Machine-learning estimates, not calculations

Q: What does surrogate HSE06 give for Ca replacing an Al atom paired with K substituting for Al in α-Al2O3?
A: The binding energy, neutral complex from neutral partners is 1.37 eV.

Q: What does ML-HSE06 give for substitutional As on the O site paired with one Zr atom in place of a host Hf atom at nearest-neighbour distance in polar orthorhombic HfO2?
A: The defect-pair binding energy for As_O(+5) + Zr_Hf(0) → As_O–Zr_Hf(+5) is 0.15 eV.